{"formula": "C₁₂H₁₉NO₄", "sg": "P2₁", "xc": "ML-r²SCAN shifted to the HSE06 gap", "Abbe number": 45.8}
{"formula": "SrMnO₂Cl", "sg": "Cmcm", "xc": "ML-r²SCAN+U shifted to the HSE06 gap", "Abbe number": 36.1}
{"formula": "C₁₃H₁₃ClO₂", "sg": "R-3m", "xc": "ML-r²SCAN+rVV10 shifted to the HSE06 gap", "Abbe number": 20.5}
{"formula": "AuTiF₆", "sg": "P-1", "xc": "ML-r²SCAN+U shifted to the HSE06 gap", "Abbe number": 18.1}
{"formula": "Ba(BF₄)₂", "sg": "R-3m", "xc": "ML-r²SCAN shifted to the HSE06 gap", "Abbe number": 125}
{"formula": "K₃Na₈Cu₂Sb₃Se₁₄", "sg": "P-1", "xc": "ML-r²SCAN shifted to the HSE06 gap", "Abbe number": 6.6}
{"formula": "NaBaCuF₆", "sg": "P312", "xc": "ML-r²SCAN shifted to the HSE06 gap", "Abbe number": 30.3}
{"formula": "Mg₁₄ZnCuTe₄S₁₂", "sg": "C2/m", "xc": "ML-r²SCAN shifted to the HSE06 gap", "Abbe number": 11.4}